Learned estimates of DFT results for possibly hypothetical materials (not calculations)

ML-r2SCAN+rVV10 gives amorphous Al55Co45 oxynitride with 42% N (remark: a learned potential made the glass) a formation energy relative to the pure elements of -1.80 eV per atom.
ML-r2SCAN+rVV10 predicts that amorphous Fe$_{31}$Si$_{69}$ (2.841 g/cc) (remark: a learned potential made the glass) has a formation energy relative to the pure elements of 0.12 eV per atom.
ML-r2SCAN+rVV10 gives amorphous Hf71Sr15B14 oxide (remark: a learned potential made the glass) a formation energy relative to the pure elements of -3.56 eV per atom.
ML-r2SCAN+rVV10 gives amorphous Ta$_{13}$Si$_{74}$H$_{13}$ (2.211 g/cc) (remark: a learned potential made the glass) a formation energy relative to the pure elements of 0.17 eV per atom.
ML-r2SCAN+rVV10 predicts that amorphous Fe45Al29Zr26 oxynitride with 21% N (remark: a learned potential made the glass) has a formation energy relative to the pure elements of -2.47 eV per atom.
ML-r2SCAN+rVV10 predicts that amorphous Si$_{73}$C$_{8}$N$_{5}$H$_{14}$ (at.%, 2.350 g/cc) (remark: a learned potential made the glass) has a formation energy relative to the pure elements of 0.15 eV per atom.
ML-r2SCAN+rVV10 gives amorphous (SiO$_{2}$)$_{0.508}$(HfO$_{2}$)$_{0.456}$(P$_{2}$O$_{5}$)$_{0.036}$ (remark: a learned potential made the glass) a formation energy relative to the pure elements of -3.21 eV per atom.
ML-r2SCAN+rVV10 predicts that amorphous Sb$_{14}$Te$_{68}$Se$_{13}$S$_{5}$ (remark: a learned potential made the glass) has a formation energy relative to the pure elements of 0.05 eV per atom.
ML-r²SCAN gives amorphous Ni$_{26}$W$_{5}$Si$_{52}$B$_{17}$ (remark: a learned potential made the glass) a formation energy relative to the pure elements of 0.06 eV per atom.
ML-r2SCAN+rVV10 predicts that amorphous Ta62Nb29Y9 oxide (remark: a learned potential made the glass) has a formation energy relative to the pure elements of -3.04 eV per atom.
ML-r2SCAN+rVV10 gives amorphous Si$_{0.84}$Ca$_{0.16}$O$_{0.978}$N$_{0.575}$ (remark: a learned potential made the glass) a formation energy relative to the pure elements of -2.27 eV per atom.
ML-r2SCAN+rVV10 gives amorphous Al$_{0.51}$Zr$_{0.49}$O$_{1.357}$N$_{0.259}$ (remark: a learned potential made the glass) a formation energy relative to the pure elements of -3.10 eV per atom.
ML-r2SCAN+rVV10 predicts that amorphous Lu$_{17}$B$_{48}$N$_{7}$H$_{28}$ (1.614 g/cc) (remark: a learned potential made the glass) has a formation energy relative to the pure elements of -0.50 eV per atom.
ML-r2SCAN+rVV10 gives amorphous Hf$_{11}$Te$_{72}$S$_{17}$ (remark: a learned potential made the glass) a formation energy relative to the pure elements of -0.17 eV per atom.
ML-r2SCAN+rVV10 gives amorphous Nb44Ti39In17 oxide (remark: a learned potential made the glass) a formation energy relative to the pure elements of -2.90 eV per atom.
ML-r2SCAN+rVV10 gives amorphous (In$_{2}$O$_{3}$)$_{0.274}$(SnO$_{2}$)$_{0.519}$(Ta$_{2}$O$_{5}$)$_{0.207}$ (remark: a learned potential made the glass) a formation energy relative to the pure elements of -2.18 eV per atom.
ML-r2SCAN+rVV10 predicts that amorphous Ge$_{10}$Te$_{29}$Se$_{61}$ (remark: a learned potential made the glass) has a formation energy relative to the pure elements of 0.01 eV per atom.
ML-r2SCAN+rVV10 gives amorphous Ti63Pb37 oxide (remark: a learned potential made the glass) a formation energy relative to the pure elements of -2.76 eV per atom.
ML-r2SCAN+rVV10 gives amorphous Si$_{0.64}$Zr$_{0.22}$Ge$_{0.08}$Ta$_{0.06}$O$_{0.812}$N$_{0.812}$ (remark: a learned potential made the glass) a formation energy relative to the pure elements of -2.01 eV per atom.
ML-r2SCAN+rVV10 predicts that amorphous Zr$_{0.43}$W$_{0.3}$Si$_{0.27}$O$_{1.4}$N$_{0.6}$ (remark: a learned potential made the glass) has a formation energy relative to the pure elements of -2.44 eV per atom.
ML-r2SCAN+rVV10 predicts that amorphous (Nb$_{2}$O$_{5}$)$_{0.242}$(ZrO$_{2}$)$_{0.335}$(TiO$_{2}$)$_{0.236}$(SiO$_{2}$)$_{0.186}$ (remark: a learned potential made the glass) has a formation energy relative to the pure elements of -3.15 eV per atom.
ML-r2SCAN+rVV10 gives amorphous (B$_{2}$O$_{3}$)$_{0.658}$(P$_{2}$O$_{5}$)$_{0.144}$(SiO$_{2}$)$_{0.198}$ (remark: a learned potential made the glass) a formation energy relative to the pure elements of -2.52 eV per atom.
ML-r2SCAN+rVV10 gives amorphous (In$_{2}$O$_{3}$)$_{0.28}$(SnO$_{2}$)$_{0.448}$(Sc$_{2}$O$_{3}$)$_{0.119}$(ZnO)$_{0.154}$ (remark: a learned potential made the glass) a formation energy relative to the pure elements of -2.09 eV per atom.
ML-r2SCAN+rVV10 gives amorphous In$_{7}$Sb$_{22}$Te$_{8}$Se$_{63}$ (remark: a learned potential made the glass) a formation energy relative to the pure elements of -0.17 eV per atom.
ML-r2SCAN+rVV10 gives amorphous Ag$_{7}$Te$_{93}$ (remark: a learned potential made the glass) a formation energy relative to the pure elements of 0.12 eV per atom.
ML-r2SCAN+rVV10 predicts that amorphous Ge$_{20}$Si$_{80}$ (at.%) (remark: a learned potential made the glass) has a formation energy relative to the pure elements of 0.20 eV per atom.
ML-r2SCAN+rVV10 gives amorphous P10As3Te53S34 (remark: a learned potential made the glass) a formation energy relative to the pure elements of 0.06 eV per atom.
ML-r²SCAN predicts that amorphous Zn$_{58}$Ni$_{30}$B$_{12}$ (remark: a learned potential made the glass) has a formation energy relative to the pure elements of -0.03 eV per atom.
ML-r2SCAN+rVV10 gives amorphous Ge$_{53}$Sb$_{27}$Te$_{7}$S$_{13}$ (remark: a learned potential made the glass) a formation energy relative to the pure elements of 0.08 eV per atom.
ML-r2SCAN+rVV10 predicts that amorphous (ZrO$_{2}$)$_{0.75}$(CaO)$_{0.25}$ (remark: a learned potential made the glass) has a formation energy relative to the pure elements of -3.61 eV per atom.
ML-r2SCAN+rVV10 gives amorphous Ta$_{83}$P$_{17}$ (remark: a learned potential made the glass) a formation energy relative to the pure elements of -0.20 eV per atom.
ML-r2SCAN+rVV10 predicts that amorphous S77K23 oxide (remark: a learned potential made the glass) has a formation energy relative to the pure elements of -1.87 eV per atom.